A fitted model's guesses for materials that may not exist (not calculations)

ML-DFT-r2SCAN gives a-(Ta2O5)0.418(SiO2)0.213(MgO)0.199(SrO)0.17 (remark: a learned potential made the glass) an energy of formation per atom of -3.0 eV/atom.
ML-r²SCAN+D3 gives amorphous As41Ge15Se32Te12 (remark: a learned potential made the glass) an energy of formation per atom of 0.0 eV/atom.
ML-DFT-r2SCAN gives a-(Al2O3)0.343(MgO)0.423(Sc2O3)0.117(SiO2)0.117 (remark: a learned potential made the glass) an energy of formation per atom of -3.1 eV/atom.
ML-r²SCAN+D3 predicts that amorphous Se23Te77 (remark: a learned potential made the glass) has an energy of formation per atom of 0.1 eV/atom.
ML-DFT-r2SCAN gives amorphous Si57Al39Ti4 oxynitride with 26% N (remark: a learned potential made the glass) an energy of formation per atom of -2.4 eV/atom.
ML-r²SCAN+D3 predicts that a-Ge33Si26Te34S7 (at.%) (remark: a learned potential made the glass) has an energy of formation per atom of 0.0 eV/atom.
ML-r²SCAN+D3 gives a-Te88S12 (at.%) (remark: a learned potential made the glass) an energy of formation per atom of 0.1 eV/atom.
ML-DFT-r2SCAN predicts that amorphous Al41Ta37Si22 oxide (remark: a learned potential made the glass) has an energy of formation per atom of -3.0 eV/atom.
ML-DFT-r2SCAN gives a-Si0.56Al0.44O0.97N0.54 (remark: a learned potential made the glass) an energy of formation per atom of -2.2 eV/atom.
ML-DFT-r2SCAN gives amorphous Y67Mg33 oxynitride with 39% N (remark: a learned potential made the glass) an energy of formation per atom of -2.4 eV/atom.
ML-DFT-r2SCAN gives a-(MgO)0.59(TiO2)0.28(SiO2)0.13 (remark: a learned potential made the glass) an energy of formation per atom of -3.0 eV/atom.
ML-DFT-r2SCAN gives a-Y0.53Si0.47O1.53N0.13 (remark: a learned potential made the glass) an energy of formation per atom of -3.2 eV/atom.
ML-DFT-r2SCAN gives glassy SiMgTiOx (Si:Mg:Ti = 84:9:7) (remark: a learned potential made the glass) an energy of formation per atom of -2.9 eV/atom.
ML-r²SCAN+D3 predicts that a-Ge30As5Te16S49 (at.%) (remark: a learned potential made the glass) has an energy of formation per atom of -0.2 eV/atom.
ML-DFT-r2SCAN gives a-Al0.46Si0.36Y0.18O1.56N0.08 (remark: a learned potential made the glass) an energy of formation per atom of -3.1 eV/atom.
ML-r²SCAN+D3 predicts that a-As3Sb8S89 (at.%) (remark: a learned potential made the glass) has an energy of formation per atom of 0.0 eV/atom.
ML-DFT-r2SCAN predicts that amorphous Si48Al34Mg18 oxide (remark: a learned potential made the glass) has an energy of formation per atom of -3.0 eV/atom.
ML-DFT-r2SCAN predicts that amorphous Ge94Al6 oxide (remark: a learned potential made the glass) has an energy of formation per atom of -2.1 eV/atom.
ML-DFT-r2SCAN gives amorphous Al51Si41Ta8 oxide (remark: a learned potential made the glass) an energy of formation per atom of -3.0 eV/atom.
ML-DFT-r2SCAN gives a-(Al2O3)0.389(SiO2)0.556(TiO2)0.056 (remark: a learned potential made the glass) an energy of formation per atom of -3.0 eV/atom.
ML-DFT-r2SCAN predicts that a-(Y2O3)0.393(Ta2O5)0.246(SiO2)0.361 (remark: a learned potential made the glass) has an energy of formation per atom of -3.3 eV/atom.
ML-DFT-r2SCAN predicts that a-(Ta2O5)0.418(SiO2)0.426(MgO)0.156 (remark: a learned potential made the glass) has an energy of formation per atom of -2.9 eV/atom.
ML-r²SCAN+D3 gives a-Si29As23S48 (at.%) (remark: a learned potential made the glass) an energy of formation per atom of -0.4 eV/atom.
ML-DFT-r2SCAN gives amorphous Y50Ta34Si9Ti7 oxide (remark: a learned potential made the glass) an energy of formation per atom of -3.3 eV/atom.
ML-DFT-r2SCAN gives glassy MgGaAlOx (Mg:Ga:Al = 35:34:31) (remark: a learned potential made the glass) an energy of formation per atom of -2.7 eV/atom.
ML-DFT-r2SCAN gives a-(SrO)0.685(SiO2)0.228(Al2O3)0.087 (remark: a learned potential made the glass) an energy of formation per atom of -3.2 eV/atom.
ML-DFT-r2SCAN gives a-(SiO2)0.718(Al2O3)0.128(Sc2O3)0.096(Ta2O5)0.058 (remark: a learned potential made the glass) an energy of formation per atom of -3.1 eV/atom.
ML-r²SCAN+D3 predicts that a-Si19Te67S14 (at.%) (remark: a learned potential made the glass) has an energy of formation per atom of -0.1 eV/atom.
ML-r²SCAN+D3 predicts that amorphous As29Se71 (remark: a learned potential made the glass) has an energy of formation per atom of 0.0 eV/atom.
ML-r²SCAN+D3 gives amorphous Ge26Pb16Ga12Te46 (remark: a learned potential made the glass) an energy of formation per atom of -0.1 eV/atom.
ML-DFT-r2SCAN gives a-(SiO2)0.659(MgO)0.259(Ta2O5)0.081 (remark: a learned potential made the glass) an energy of formation per atom of -2.9 eV/atom.
ML-r²SCAN+D3 predicts that amorphous Si15Te85 (remark: a learned potential made the glass) has an energy of formation per atom of 0.1 eV/atom.